Estimated by a model fitted to DFT

1. α-Al2O3, Ca_Al substitution next to a tin atom occupying an aluminum site: ML-predicted HSE06 binding energy (positive if they attract) (Fermi level at the valence band's top) -0.28 eV
2. cubic Sc2O3 [Ia-3], Zr on Sc's site next to interstitial vanadium (V, which isn't a vacancy): surrogate DFT-HSE06 association energy ((Zr_Sc–vanadium_i)^0 formed from Zr_Sc^0 + vanadium_i^0, > 0 is attractive) 0.82 eV
3. SiC, -1 state of I_C–V_C pair, 3C: ML-predicted HSE06 long-range migration barrier 5.06 eV
4. monoclinic HfO2, single B atom replacing Hf adjacent to a single S atom replacing O: ML-predicted HSE06 charge-neutral pair binding energy 3.03 eV
5. SiGe, ordered as zinc blende (the real alloy is random), complex of substitutional Zn on the Si site and B at a site normally held by Si at nearest-neighbour separation: ML-HSE06 energy lowering upon pairing, B_Si(-1) + Zn_Si(-1) → B_Si–Zn_Si(-2) -0.19 eV
6. zinc-blende GaAs, 1NN complex of Zr on the Ga sublattice with substitutional B on the Ga site: ML-predicted HSE06 charge-neutral pair binding energy 0.03 eV
7. cassiterite (SnO2), interstitial Mn next to interstitial N: ML-estimated HSE06 (remark: shallow levels aren't counted) position of the +2/+1 level above the VBM 2.02 eV
8. CaF2 [Fm-3m], N substituting F and migrating via a F vacancy [+1], fluorite-type: ML-r2SCAN hopping barrier for long-range diffusion 1.22 eV